These calculated values have been blurred a little, so none is exact

α-quartz silica, Sn_{Si}–V_{Si} center by approximate HSE06 (remark: Sn_Si–v_Si(0) may not be converged; Sn_Si–v_Si can rearrange into a lower defect) -> association energy for Sn_{Si}⁰ + V_{Si}⁰ → (Sn_{Si}–V_{Si})⁰ (isolated defects minus complex) 1.9 eV
wurtzite gallium nitride (space group P6₃mc, hexagonal), Ca_{Ga}–Fe_{Ga} center by approximate HSE06 -> association energy for Ca_{Ga}⁺¹ + Fe_{Ga}⁰ → (Ca_{Ga}–Fe_{Ga})⁺¹ (isolated defects minus complex) -0.01 eV
4H-SiC (space group P63mc), N on C's site next to N on C's site by approximate HSE06 -> association energy for N_{C}⁺¹ + N_{C}⁺¹ + 2 e⁻ → (N_{C}–N_{C})⁰ (isolated defects minus complex) 0 eV
diamond cubic silicon (space group Fd3̄m, cubic), V_{Si}–Hᵢ center by approximate HSE06 -> association energy for V_{Si}⁰ + Hᵢ⁺¹ → (V_{Si}–Hᵢ)⁺¹ (isolated defects minus complex) 1.65 eV
monoclinic ZrO2 (space group P21/c), N on O's site next to Sc on Zr's site by approximate HSE06 (remark: N_O–Sc_Zr(0) is lower with its parts further apart) -> association energy for neutral defects (isolated defects minus complex) 1.66 eV
germanium-I, Al_{Ge}–Oᵢ center by approximate HSE06 -> association energy for neutral defects (isolated defects minus complex) 0.31 eV
A-type lanthanum oxide, Si_{La}–V_{O} center by approximate HSE06 -> association energy for Si_{La}⁺¹ + V_{O}⁺¹ → (Si_{La}–V_{O})⁺² (isolated defects minus complex) -0.08 eV
cubic boron nitride, Mg_{B}–V_{B} center by approximate HSE06 (remark: Mg_B–v_B can rearrange into a lower defect) -> association energy for Mg_{B}⁻¹ + V_{B}⁻¹ → (Mg_{B}–V_{B})⁻² (isolated defects minus complex) -0.28 eV
wurtzite aluminum nitride, Zn_{Al}–V_{Al} center by approximate HSE06 (remark: Zn_Al–v_Al can rearrange into a lower defect; v_Al can rearrange into a lower defect) -> association energy for Zn_{Al}⁻¹ + V_{Al}⁰ → (Zn_{Al}–V_{Al})⁻¹ (isolated defects minus complex) 0.08 eV
zinc-blende InP (space group F-43m), O on P's site next to O on P's site by approximate HSE06 -> association energy for O_{P}⁰ + O_{P}⁰ → (O_{P}–O_{P})⁰ (isolated defects minus complex) 0.7 eV
orthorhombic hafnium oxide (space group Pca2₁, orthorhombic), Al_{Hf}–Ta_{Hf} center by approximate HSE06 (remark: some electrons of Al_Hf–Ta_Hf(-4) may be the host's own; Al_Hf–Ta_Hf(-4) may not be converged; some electrons of Ta_Hf(-3) may be the host's own) -> association energy for Al_{Hf}⁻¹ + Ta_{Hf}⁻³ → (Al_{Hf}–Ta_{Hf})⁻⁴ (isolated defects minus complex) 0.25 eV
2H-tungsten diselenide, P_{Se}–V_{Se} center by approximate HSE06 (remark: P_Se–v_Se(-2) has its parts in two layers) -> association energy for P_{Se}⁻¹ + V_{Se}⁻¹ → (P_{Se}–V_{Se})⁻² (isolated defects minus complex) -0.26 eV